Surrogate-model predictions

- cubic GaAs, single In atom replacing Ga immediately neighbouring Ca substituting for Ga: ML-estimated HSE06 neutral complex dissociation energy -0.05 eV
- diamond-cubic Ge (Fd-3m), As_Ge-Mn_i pair: estimated HSE06 fixed-charge binding energy (q = 0) 0.3 eV
- monoclinic ZrO2, complex of In at a Zr site and a Cu_i interstitial: ML-predicted HSE06 charge-conserving binding energy for In_Zr(0) + Cu_i(+2) → In_Zr–Cu_i(+2) 0.78 eV
- wurtzite AlN, As on the N sublattice next to Na at an interstitial site: surrogate HSE06 binding energy of the pair in charge state +2 -0.22 eV
- bixbyite In2O3, W on In's site next to interstitial Mn: estimated HSE06 complex binding energy, W_In(+3) + Mn_i(0) + e⁻ → W_In–Mn_i(+2) 0.64 eV
- monoclinic HfO2 (P21/c), complex of lanthanum replacing a hafnium atom and interstitial chromium: estimated HSE06 binding energy associated with La_Hf(-1) + Cr_i(+2) → La_Hf–Cr_i(+1) 0.81 eV
- Hf0.5Zr0.5O2 in hafnia's polar orthorhombic form, with Hf and Zr in alternate (001) planes, Fe_Hf-Mg_Zr complex: ML-predicted HSE06 binding energy at E_F = mid-gap -0.16 eV
- tetragonal SnO, Ag on Sn's site next to Mo on Sn's site: ML-estimated HSE06 charge-conserving binding energy for Ag_Sn(-1) + Mo_Sn(+2) → Ag_Sn–Mo_Sn(+1) 0.63 eV